Rough figures, taken from calculations and perturbed at random.

The approximate r²SCAN+rVV10 with HSE06 band edges result for the band offset CBM(HgI2) − CBM(In2Se3-tet) of HgI2 on In2Se3-tet is 0.00 eV.
Approximate r²SCAN+rVV10 with HSE06 band edges | the Mo0.5W0.5S2/HfS2 vdW heterojunction | band offset CBM(Mo0.5W0.5S2) − CBM(HfS2) | 1.0 eV
When BiOCl on SrFI is treated with approximate r²SCAN+rVV10 with HSE06 band edges, the band offset CBM(BiOCl) − CBM(SrFI) is about -3.4 eV.
Question: For the PtSeS/BiOBr vdW heterojunction, what is the band offset CBM(PtSeS) − CBM(BiOBr) in approximate r²SCAN+rVV10 with HSE06 band edges? Answer: about 0.57 eV.
Going by approximate r²SCAN+rVV10 with HSE06 band edges, the band offset CBM(InOBr) − CBM(In2Se3-tet) for the InOBr/In2Se3-tet vdW heterojunction should be about -0.28 eV.
For reference, the approximate r²SCAN+rVV10 with HSE06 band edges band offset CBM(ZrSe2) − CBM(PtSTe) for the ZrSe2/PtSTe vdW heterojunction (remark: unreliable, as it has next to no gap) is about -0.51 eV.
Approximate r²SCAN+rVV10 with HSE06 band edges puts the band offset CBM(BiOBr) − CBM(GaS) for BiOBr on GaS at -1.3 eV.
The predicted band offset CBM(In2Se3-oct) − CBM(HfS3) for the In2Se3-oct/HfS3 vdW heterojunction, using approximate r²SCAN+rVV10 with HSE06 band edges, is about -1.0 eV.
Property: band offset CBM(PtTeS) − CBM(CdPSe3); system: the PtTeS/CdPSe3 vdW heterojunction; approximate r²SCAN+rVV10 with HSE06 band edges value: about -0.98 eV.
In approximate r²SCAN+rVV10 with HSE06 band edges, the band offset CBM(MoSi2N4) − CBM(GeI2) associated with the MoSi2N4/GeI2 vdW heterojunction is -0.02 eV.
Using approximate r²SCAN+rVV10 with HSE06 band edges, we find that the band offset CBM(CF) − CBM(In2Se3-oct) for the CF/In2Se3-oct vdW heterojunction is about 1.03 eV.
The approximate r²SCAN+rVV10 with HSE06 band edges result for the band offset CBM(WSeS) − CBM(PtSe2) of WSeS on PtSe2 is 0.46 eV.
What does approximate r²SCAN+rVV10 with HSE06 band edges give for the band offset CBM(GaSe) − CBM(GeI2) of the GaSe/GeI2 vdW heterojunction? about 0.1 eV.
